Approximate values from a learned model (not calculations)

[ML-DFT (r2SCAN)] Li3Mo8Ir8Al3Sn5 (Pmm2): K0 = 209 GPa
[ML-DFT (r2SCAN)] Cu2TiGa (P63/mmc): K0 = 147 GPa
[ML-r²SCAN+U] CsCO2N6 (P21/c): K0 = 13.9 GPa
[ML-r²SCAN+rVV10] K4Rb2Sr3O6 (C2/m): K0 = 35.0 GPa
[ML-DFT (r2SCAN)] SrBiIO6 (P-31c): K0 = 82 GPa
[ML-DFT (r2SCAN)] ordered Sr2Ge0.5Si0.5 (R-3m): K0 = 29.3 GPa
[ML-DFT (r2SCAN)] NbGe6W2 (P-3m1): K0 = 168 GPa
[ML-DFT (r2SCAN)] La5Zn (P4/mmm): K0 = 28.1 GPa
[ML-r²SCAN+U] Mg16As3P9O28 (P-1): K0 = 95 GPa
[ML-DFT (r2SCAN)] CaZnHf2N4 (Cmcm): K0 = 180 GPa
[ML-DFT (r2SCAN)] Y2MnN3 (Immm): K0 = 172 GPa
[ML-r²SCAN+rVV10] In24GeSb22Te (P4mm): K0 = 44.2 GPa